These calculated values have been blurred a little, so none is exact

Q: What does approximate HSE06 give for the S_O-Sn_Hf complex in monoclinic HfO2 (remark: a level of S_O–Sn_Hf may be missing)?
A: The neutral binding energy is 0.66 eV.